Surrogate-model predictions

Within ML-predicted r2SCAN+rVV10, a film of Ir (110) on PdGa (110) is found to have a separation work of 4.64 J/m^2.
Within ML-predicted r2SCAN+rVV10, a film of Ta (110) on GdNbO4 (010) (remark: this method failed a lab check: work of separation) is found to have a separation work of 1.91 J/m^2.
Within ML-predicted r2SCAN+rVV10, a film of hexagonal NbN (10-12) on ZnSe (100) (remark: this method failed a lab check: work of separation) is found to have a separation work of 2.42 J/m^2.
a film of ZnSe (110) on C-type Pr2O3 (110) was studied in ML-predicted r2SCAN+rVV10, where its separation work equals 1.2 J/m^2.
Within ML-predicted r2SCAN+rVV10, a film of rhombohedral LaAlO3 (11-20) on SrTiO3 (110) is found to have a separation work of 3.68 J/m^2.
Within ML-predicted r2SCAN+rVV10, Fm-3m Pt(111) on P63/mmc Mg(10-10) is found to have a separation work of 3.67 J/m^2.
Within ML-predicted r2SCAN+rVV10, a film of Ti8Se3 (001) on NbIr3 (110) is found to have a separation work of 4.84 J/m^2.
Mg (0001) on β-gallia-structured Ga2O3 (010) was studied in ML-predicted r2SCAN+rVV10 (remark: this method failed a lab check: a work of adhesion's change between two substrates), where its ideal work of separation (W_sep) equals 2.5 J/m^2.
a film of K (110) on Ti2O (01-11) was studied in ML-predicted r2SCAN+rVV10, where its separation work equals 0.62 J/m^2.
Within ML-predicted r2SCAN+rVV10, a film of VP (10-10) on tetragonal YSi2 (001) is found to have a separation work of 2.02 J/m^2.
Within ML-predicted r2SCAN+rVV10, a film of KHoS2 (10-14) on K2O (111) is found to have a separation work of 0.57 J/m^2.
Within ML-predicted r2SCAN+rVV10, a film of Os (0001) on TaS2 (0001) is found to have a separation work of 1.98 J/m^2.